This document contains no calculations or measurements, only machine-learned estimates of what each named method would give. Some random noise has been added.

In this work, the pair stabilization energy (energy saved by combining two neutral defects into a neutral complex) for Se occupying one C site in the first coordination shell of a single Co interstitial in SiC (F-43m) at the estimated HSE06 level is about 0.7 eV.
As for Sb substituting for Si located at the Si(001)/NiZn boundary (remark: an idealized interface), the best-site segregation energy with estimated r2SCAN comes out at about -0.7 eV.
Estimated r2SCAN+rVV10 relaxed separation work for a layer of Pd(001) on a substrate of rhombohedral oxyfluoride-type YOF(0001) with an amount of N equivalent to 1.07 ML sandwiched between them (remark: this method failed a lab check: a work of adhesion's change between two substrates): 0.4 J/m2.
Entry for an interstitial N atom held at the dopant-decorated vacancy SnV in Si (Fd-3m): estimated HSE06 sequential binding energy (energy with which the preformed neutral cluster holds one further neutral interstitial) = 3.4 eV.
